# Estimates from a network trained on simulations for real and hypothetical materials (not calculations)

At the ML-r2SCAN level, Sc2Si3 in Fmmm shows an estimated band gap of 0.00 eV.
According to ML-r2SCAN, monoclinic Cr12Ta3ZrY2 in #12 has an estimated band gap of 0.00 eV.